crystal	symmetry	functional	direct absorption coefficient at 589 nm [per μm]
Ba₂CdTe₃	Pnma	ML-r2SCAN+rVV10 shifted to the HSE06 gap	0.1
Na2Ba3La4F20	P21/c	ML-r2SCAN+U shifted to the HSE06 gap	0.0
K₂SnTeO₂	Cmcm	ML-r2SCAN+rVV10 shifted to the HSE06 gap	0.0
Cs₃AcTa₂O₈	P3̄c1	ML-r2SCAN shifted to the HSE06 gap	0.0
BaGeF₆	R3̄	ML-r2SCAN shifted to the HSE06 gap	0.0
Ca₂MoF₈	C2/m	ML-r2SCAN+U shifted to the HSE06 gap	0.0
Bi₄O₅	P4₂/nmc	ML-r2SCAN shifted to the HSE06 gap	4.9
Mg₁₃Se₇S₆	P6₂	ML-r2SCAN shifted to the HSE06 gap	0.0
Sr2Ca12Si3P16	P21	ML-r2SCAN+rVV10 shifted to the HSE06 gap	3.1
Ta₄Nb₂Mo₃O₂₁	Pnna	ML-r2SCAN+U shifted to the HSE06 gap	2.0
Co₂V₂O₇	P1̄	ML-r2SCAN shifted to the HSE06 gap	0.0
CsAlP₂Se₇	C2	ML-r2SCAN shifted to the HSE06 gap with spin–orbit coupling	0.1
WO₂I₂	Cc	ML-r2SCAN+rVV10 shifted to the HSE06 gap	18.2
Na₂PdF₆	P321	ML-r2SCAN shifted to the HSE06 gap	0.0
Ba₂VOF₆	Cc	ML-r2SCAN+U shifted to the HSE06 gap	0.0
BaLaCuNbO₆	P1	ML-r2SCAN+U shifted to the HSE06 gap	0.0